Values estimated by a neural network for materials that may not exist:

formula, symmetry, case, functional, remark, result
LaY7O12, C2/c, Zr on Y's site, ML-HSE06, further charges may be stable, E(0/−) - E_VBM 5.32 eV
trigonal La₂Ag₂GeAu₃, P3m1, -, ML-r²SCAN, -, modulus of rigidity (G) 23.9 GPa
orthorhombic Al₃Nb₁₁ (011) surface, Immm, -, ML-r²SCAN, -, WF 4.01 eV
"amorphous Te–Ba–Ti–O (16.9 at.% Te, 15.4 at.% Ba, 6.2 at.% Ti and 61.5 at.% O)", -, -, ML-r²SCAN, a learned potential made the glass, ε_s 14.6
trigonal LiPdGaF₆ (0001) surface, P-31c, from the bulk band edges, ML-HSE06, -, VBM depth below vacuum 9.94 eV
"amorphous Zn–Al–Ga–Mg–O (24.9 at.% Zn, 13.2 at.% Al, 5.4 at.% Ga, 1.8 at.% Mg and 54.6 at.% O)", -, -, ML-r2SCAN+rVV10, a learned potential made the glass, energy of formation from the elements -2.20 eV/atom
Al4C2SeS, I-4, B on C's site, ML-r2SCAN with HSE06 band edges, further charges may be stable, E(0/−) - E_VBM 1.34 eV
orthorhombic Pd₅As₃, Imm2, -, "ML-r2SCAN+rVV10, quasi-harmonic to first order", -, average linear CTE at 300 K (r2SCAN) 12.3 10⁻⁶/K
Pb-terminated PbTiO₃ (100)/Sr (111) interface, -, -, ML-r2SCAN+rVV10, this method failed a lab check, work of separation 1.08 J m⁻²
trigonal Nb₁₂Cr₃₀Ge₂₁C₂, P-31m, -, ML-r²SCAN, -, electrical resistivity at 300 K 125 uOhm cm
"amorphous La–Si–Sr–O (17.3 at.% La, 12.6 at.% Si, 9.4 at.% Sr and 60.6 at.% O)", -, -, ML-r2SCAN+rVV10, a learned potential made the glass, tensile modulus 70 GPa
orthorhombic Hf₃W (010) surface, Cmme, -, ML-r²SCAN, -, surface energy per unit area 1.83 J m⁻²
CaZrO₃ (001)/Sn (100) interface, -, -, ML-r2SCAN+rVV10, this method failed a lab check, work of separation 0.75 J m⁻²
solid solution of strontium in silver at a temperature of 650 K, -, -, ML-r²SCAN, -, grain boundary segregation free energy -0.89 eV
cubic Ba₃Co₄Si₄, I-43m, -, ML-r²SCAN, -, compression modulus 75 GPa
monoclinic BiCuF₆, P2₁/c, bismuth-site molybdenum, "an ML model of the study of a defect (r2SCAN+rVV10, against HSE06's band edges)", further charges may be stable, "defect formation energy E_f (E_F at midgap, most favorable chemical potentials) 1.09 eV"